# ML estimates for possibly hypothetical materials

formula, space group, system, functional, remark, result
Zn-Mg-Ga-W-O glass (cation ratio Zn:Mg:Ga:W = 79:13:4:4), -, -, ML-r2SCAN, a learned potential made the glass, static dielectric constant 12.6
film of ScNiSi on GaN(0001), -, -, ML-r2SCAN with HSE06 band edges, this method failed a lab check, electron barrier 0.96 eV
Ag, -, isolated Sn solute atom, ML-r2SCAN, -, heat of solution from its element 0.04 eV
SbP3O9, C2221, -, ML-HSE06, -, estimated band gap 6.18 eV
NbAg3Te2S2, "Cmm2, #35", "Nb vacancy defect, growth conditions giving the lowest defect formation energy", ML-r2SCAN+rVV10 with HSE06 band edges, further charges may be stable, formation energy with Fermi level in mid gap 2.31 eV
film of Nb6C5 on 6H-SiC(0001), -, -, ML-r2SCAN, -, interface energy 1.58 J/m²
Rb2Ce2NpS6, C2/m, -, ML-r2SCAN+rVV10, -, hole mass 38 m_e
Al2Se3O12, "R-3, #148", absolute temperature 300 K, ML-r2SCAN, -, isotopically pure lattice thermal conductivity 2.27 W/(m K)
KF(100) on an InGaN2(010) [wurtzite (10-10)] substrate, -, -, ML-r2SCAN+rVV10 with HSE06 band edges, -, valence offset (film less substrate) -4.48 eV
Ag3AuGa2(SO4)6, P-1, -, "ML-r2SCAN, quasi-harmonic to first order", -, mean linear thermal expansion at 300 K by r2SCAN 15.1 10⁻⁶/K
"interface of Hg0.5625Zn0.3125Cd0.125S0.125Se0.875 with In0.9375Al0.0625As, (110) orientation, at the in-plane lattice constant of InP", -, -, ML-HSE06 + spin-orbit coupling, this method failed a lab check, hole barrier from the first layer into the second -0.52 eV
CrScLi3N3, "R-3, #148", -, ML-r2SCAN, -, hole mass 4.9 m_e
NiIr2Ti5, "I4/mmm, #139", -, ML-r2SCAN, -, formation energy -0.61 eV/atom
GaSiIr2Pt30Se33, "Cc, #9", -, ML-r2SCANh, without LO-TO splitting, highest zone-center phonon frequency 339 cm-1
CuCoScB2, "I-4m2, #119", -, ML-r2SCAN, -, estimated band gap 0.00 eV
"non-crystalline Fe-P-La (30 at.% P and 18 at.% La, balance Fe)", -, -, ML-r2SCAN, a learned potential made the glass; the modulus is about 15% above a fully relaxed glass's, Young's modulus 90 GPa
"interface of In0.5Ga0.5As with MgS, (110) orientation, at the in-plane lattice constant of GaAs", -, -, ML-HSE06 + spin-orbit coupling, this method failed a lab check, electron barrier from the first layer into the second 0.87 eV
LuZr gate on amorphous HfSiO4, -, -, ML-r2SCAN, a learned potential made the glass, unrelaxed work of separation 3.05 J/m²
hafnium silicon zirconium lead oxide glass (Hf0.74Si0.13Zr0.08Pb0.05O1.95), -, -, ML-r2SCAN, a learned potential made the glass, static dielectric constant 17.2
Au8Ag2Sc(11-2), "C2/m, #12", -, ML-r2SCAN, -, work function 4.74 eV
SrSb2F12, P-1, "Si on Sb's site, in the growth that favours it most", ML-r2SCAN+rVV10 with HSE06 band edges, further charges may be stable, formation energy with Fermi level in mid gap 0.70 eV
TaTi2Te3S6, P3m1, (11-20) surface, ML-r2SCAN, -, work function 5.11 eV
Ca3Mn4O14, P42/mnm, -, ML-r2SCAN+U+rVV10, -, bulk modulus 90 GPa
Si(110) grown on SrS(100), -, -, ML-r2SCAN+rVV10, this method failed a lab check, work of separation 0.61 J/m²
As4H12O10Sr, "P-1, #2", -, ML-r2SCAN+rVV10, -, mean electron effective mass 2.70 m_e
CoOsGaIn, Pmn21, (102) surface, ML-r2SCAN, -, work function 4.49 eV
SbSe2(001), "Cm, #8", -, ML-r2SCAN+rVV10, -, surface energy 0.24 J/m2
"interface of Ge0.96875Sn0.03125 with Si, (001) orientation, at the in-plane lattice constant of Si0.90625Ge0.09375", -, -, ML-HSE06 + spin-orbit coupling, this method failed a lab check, hole barrier from the first layer into the second 1.10 eV
Pt(001)–diamond-type C(110) interface, -, -, ML-r2SCAN+rVV10 with HSE06 band edges, -, electron barrier 3.99 eV
Sr5Ta2O10, C2/m, -, ML-r2SCAN, -, static dielectric constant 24.0
Th2Se5, "Pbcn, #60", N atom occupying a Se lattice site, ML-r2SCAN with HSE06 band edges, further charges may be stable, transition level above valence band (0/-1) 0.00 eV
aluminum zirconium titanium oxide glass (Al0.69Zr0.2Ti0.11O1.655), -, -, ML-r2SCAN with HSE06's shift, a learned potential made the glass; this method failed a lab check, estimated Tauc gap 4.43 eV